# A fitted model's guesses for real and hypothetical materials (not calculations)

[an ML model of a dielectric-dependent hybrid + spin-orbit coupling] PbZrO3/Ba0.5Pb0.5Zr0.5Sn0.5O3 interface, pseudomorphic on La0.5Bi0.5Al0.25In0.75O3(001) (remark: this method failed a lab check): hole barrier from PbZrO3 into Ba0.5Pb0.5Zr0.5Sn0.5O3 = 0.60 eV
[ML-r2SCAN meta-GGA] As1 Bi1 La5 Te5 in #123: ΔEf = -1.73 eV atom⁻¹
[ML-r2SCAN+rVV10] F13 K1 Sb4 in #87: CBM effective mass = 1.81 m₀
[ML-r2SCAN meta-GGA] In5 S6 Tl1 in #11: high-frequency dielectric constant ε∞ (r2SCAN) = 7.60
[ML-r2SCAN meta-GGA] Ga1 Ge1 P1 Si1 in #160, (11-20) face: specific surface energy = 1.13 J m-2
[ML-HSE06 hybrid DFT] I3 Y1 in #148: ε_inf = 4.01
[ML-r2SCAN with HSE06 band edges] Ag1 O9 P3 Sr1 in #113, interstitial P, growth conditions most conducive to defect formation (remark: further charges may be stable): formation energy for EF in the middle of the band gap = 6.60 eV
[ML-r2SCAN, from the Fermi surface] BaYZn2 in P4/mmm: mean plasma energy ħω_p = 4.00 eV
[ML-r2SCAN+rVV10] Ta3Al2C(100)/Hg3S2Cl2(100) (remark: this method failed a lab check): separation work = 2.73 J m-2
[ML-r2SCAN with HSE06's shift] amorphous Hf55Al45 oxynitride with 33% N (remark: a learned potential made the glass; this method failed a lab check): estimated Tauc-plot optical bandgap = 3.90 eV
[ML-r2SCAN+rVV10 with HSE06 band edges] I4/mmm ZrH2(112) on Pnma CaTiO3(100) (remark: this method failed a lab check): n-type Schottky barrier = 0.16 eV
[ML-HSE06 + spin-orbit coupling] In0.25Al0.3125Ga0.4375As/In0.8125Ga0.1875As0.125P0.875 interface, pseudomorphic on InP(001) (remark: this method failed a lab check): electron barrier from In0.25Al0.3125Ga0.4375As into In0.8125Ga0.1875As0.125P0.875 = -0.12 eV
[ML-r2SCAN+rVV10] a-H0.5C0.47B0.03 (mass density 1.763 g cm⁻³) (remark: a learned potential made the glass): formation energy E_f = 0.09 eV atom⁻¹
[ML-r2SCAN meta-GGA] Dy9 Er6 Ga2 O15 Tl3 in #12: effective hole mass = 0.54 m₀
[an ML model of a dielectric-dependent hybrid + spin-orbit coupling] β-Ga2O3/β-(AlxGa1−x)2O3 (x = 0.75) interface, pseudomorphic on β-Ga2O3(001) (remark: this method failed a lab check): electron barrier from β-Ga2O3 into β-Al1.5Ga0.5O3 = 1.26 eV
[ML-r2SCAN meta-GGA] Lu3Sn gate electrode on HfO2 (remark: a learned potential made the glass; this method failed a lab check): EWF = 3.29 eV